Properties predicted by machine learning (not simulated directly)

At the ML-r2SCAN+rVV10 level, glassy La0.63Al0.37O1.39N0.07 (remark: a learned potential made the glass) shows a formation energy of -3.43 eV/atom.
According to ML-r2SCAN+rVV10, amorphous P60Ti21Si19 oxide (remark: a learned potential made the glass) has a formation energy of -2.61 eV/atom.
According to ML-r2SCAN+rVV10, glassy B2O3-GeO2-HfO2-MgO (molar ratio 46:40.9:8.8:4.4) (remark: a learned potential made the glass) has a formation energy of -2.35 eV/atom.
At the ML-r2SCAN+rVV10 level, glassy ZnO-GeO2-In2O3-Ga2O3 (molar ratio 78.3:15.9:3.7:2.1) (remark: a learned potential made the glass) shows a formation energy of -1.64 eV/atom.